| Formula | Space group | System | Functional | Result |
|---|---|---|---|---|
| AuAsO₄(101) surface | Cc, no. 9 | - | an ML model of the study of adsorption in HSE06 (starting from r2SCAN's structures) | HSE06-calculated hydrogen adsorption energy ΔE_H -1.9 eV |
| LaFe₈P₂(601̄) surface | C2/m, no. 12 | - | an ML model of the study of adsorption in HSE06 (starting from r2SCAN's structures) | adsorption energy E_ads of CO calculated with the HSE06 hybrid functional -2.0 eV |
| Ba₂OS(010) surface | Pmn2₁, no. 31 | - | an ML model of the study of adsorption in HSE06+D4 (starting from r2SCAN's structures) | CO adsorption energy (HSE06+D4) -0.7 eV |
| K₂LiVO₄(201) surface | C2/m, no. 12 | - | an ML model of the study of adsorption in HSE06 (starting from r2SCAN's structures) | HSE06-calculated hydrogen adsorption energy ΔE_H 0.5 eV |
| Nd2GaTe | R-3m | (10-14) surface | ML-RPBE | H adsorption energy (RPBE) -0.4 eV |
| CoGe₂O₆(100) surface | P4₂/mnm, no. 136 | - | ML-RPBE | N adsorption energy (RPBE) 2.5 eV |
| HfNdC₂(101̄4) surface | R3̄m, no. 166 | - | ML-BEEF-vdW, on RPBE's structures | BEEF-vdW hydrogen adsorption energy E_ads -1.2 eV |
| Ta₁₂TiAlRu₃(110) surface | Fmmm, no. 69 | - | ML-RPBE | H adsorption energy (RPBE) -0.9 eV |
| ordered Ba₀.₅Sr₀.₅Pt₂(210) surface | F4̄3m, no. 216 | - | ML-RPBE | *CH₃ adsorption energy ΔE from RPBE 0.5 eV |
| AlZn₂CoCu₂Ag₁₀(110) surface | F4̄3m, no. 216 | - | ML-RPBE | H adsorption energy (RPBE) 0.0 eV |
| Pr₂GaAl₂Ge(001) surface | Pmm2, no. 25 | - | ML-RPBE | *CO adsorption energy ΔE from RPBE -0.9 eV |
| Ca₃Zn₂In(201) surface | Cmmm, no. 65 | - | an ML model of the study of adsorption in HSE06+D4 (starting from r2SCAN's structures) | ΔE_H* (HSE06+D4) -0.6 eV |